Within ML-r2SCAN+rVV10, orthorhombic C₁₀H₇ClO (Pna2₁) is found to have a hole mass of 7.1 m_e.

Within ML-r2SCAN+rVV10, triclinic CdSi₂Sn₃TeS₆O₈ (P1) is found to have an energy of formation of -1.45 eV/atom.

Within ML-r2SCAN, monoclinic ZrGe₂O₆ (P2₁/c) (remark: without LO-TO splitting) is found to have a top optical phonon of 908 cm-1.

N on the O site in cubic PoO₂ (polonium dioxide) (Fm3̄m) was studied in ML-HSE06 (remark: further charges may be stable), where its transition level above valence band (+1/0) equals 0.91 eV.

amorphous silicon lanthanum titanium oxynitride (La/(Si+La+Ti) = 0.41, Ti/(Si+La+Ti) = 0.05, N/(N+O) = 0.4) was studied in an ML model of a learned potential, where its density equals 4.57 g/cm³.

Within ML-r2SCAN, triclinic BaMgWO₅ (P1̄) is found to have a mean electron mass of 2.26 m_e.

rhombohedral YSiSe₃(022̄1) surface (R3̄c) (from the bulk band edges) was studied in ML-HSE06, where its ionization energy equals 6.28 eV.

the Ga₂O₃(0001) (corundum structure)–Zn(0001) interface was studied in ML-r2SCAN+rVV10 with HSE06 band edges, where its electron barrier equals 1.34 eV.

crystalline Nb3VN4 on amorphous HfO2 was studied in ML-r2SCAN (remark: a learned potential made the glass), where its unrelaxed work of separation equals 2.02 J/m².

ZrZn deposited on GaP(100) was studied in ML-r2SCAN with HSE06 band edges (remark: this method failed a lab check), where its electron barrier equals 1.03 eV.

the β-Al₀.₂₅In₀.₂₅Ga₁.₅O₃–β-(Al₀.₇₅In₀.₂₅)₂O₃ heterointerface, strained to β-Al₀.₅Ga₁.₅O₃ (001) was studied in an ML model of a dielectric-dependent hybrid with spin–orbit coupling (remark: this method failed a lab check), where its hole barrier from the first layer into the second equals 0.26 eV.

Within ML-r2SCAN+rVV10, tetragonal NaTl(SeH)₂ (I4/m) is found to have an energy of formation of -0.47 eV/atom.